Estimates, from a fitted model

# ML-estimated Debye temperature [K]; ML-estimated bulk modulus [gigapascals]; ML-estimated enthalpy of formation from the elements [eV/atom]; ML-estimated rigidity modulus [GPa]
AuIN2 = 125, 21.5, 0.40, 8.6
Sc2Ge5Ru3 = 365, 153, -0.66, 77
Zn3Sb1.99Te0.01 (No. 164) = 202, 50, -0.12, 17.7
YZr3 = 277, 73, -0.07, 35.0
La2Sb8Pd = 215, 63, -0.68, 29.9
ZrNiP3 = 453, 139, -0.87, 79
TbAgSn = 268, 72, -0.61, 43.3
LaAl13 = 439, 77, -0.16, 41.0
AlNi2 = 439, 172, -0.49, 68
LuAu0.94V0.06Cu4 = 264, 137, -0.29, 48.3
MnAlTeSe2 = 197, 33.7, -0.82, 16.6
Ni0.85La1.6Y0.4Se4 = 251, 70, -1.70, 32.8
FeNb4S8 = 362, 82, -1.19, 55
Sn0.997Se0.52Te0.48 = 181, 38.9, -0.36, 16.7
KSn3Sb4O12 = 283, 43.8, -1.70, 26.4
Ca3Cu2P7 = 408, 71, -0.75, 42.1